Pb2ZrTiO6 (Cc) | ML-r2SCAN meta-GGA | vib. free energy (50 K) 53.2 meV per atom
Au3Cr2Ga (P4/mmm) | ML-r2SCAN meta-GGA | transverse elastic wave velocity v_t 1.50 km s⁻¹